Wherever a method is named below, the value is a machine-learned estimate of what it would give, not a calculation or measurement. Some random noise has been added.

Checked the estimated r2SCAN segregation energy (best interface site versus semiconductor bulk, negative values favour pile-up) for the chlorine interstitial at the Si(111) face beneath a layer of Y5Ge3 (Mn5Si3 type) (remark: an idealized interface) and got about -4.8 eV.
The short answer is that the estimated r2SCAN bulk-to-interface segregation energy for substitutional nitrogen on the Si site at the interface of SiGe(110) with an overlayer of Tl (remark: an idealized interface) is -1.8 eV.
As for antimony on the Si sublattice at the interface that Si(001) forms with Y5Ge3 (remark: an idealized interface), the energy of segregation (dopant at the optimal interface site minus dopant in the semiconductor) with estimated r2SCAN comes out at -0.8 eV.
Method: estimated r2SCAN; property: segregation energy (best interface site versus semiconductor bulk, negative values favour pile-up); structure: a single niobium interstitial placed at the V-on-SiGe(110) interface (remark: an idealized interface); value: about -2.74 eV.
The estimated r2SCAN prediction for the interfacial dopant segregation energy of an extra scandium atom between lattice sites at the interface between Sc5Si3 and Si(111) (remark: an idealized interface) is about -1.63 eV.
